Estimates, from a fitted model

# ML-estimated highest phonon frequency [cm-1]; ML-estimated bulk modulus [gigapascals]; ML-estimated Debye temperature Θ_D [K]; ML-estimated thermal conductivity [W/m·K]
P$_{0.96}$S$_{0.04}$, 578 21.2 310 8.0
Mg$_{2}$As$_{1.56}$P$_{0.44}$O$_{7}$, 1115 106 550 3.65
LuNbGa3, 267 107 320 20.4
Ag$_{4}$NbRb$_{3}$O$_{6}$, 717 43.8 200 0.74
GeV$_{4}$Te$_{8}$ (#216), 282 49.8 200 1.09
Na$_{3}$SbO$_{3}$, 620 37.6 330 2.03
LiSb$_{7}$S$_{2}$O$_{20}$, 1069 52 310 1.88
Ti$_{2}$MgK$_{2}$O$_{6}$, 812 84 480 2.68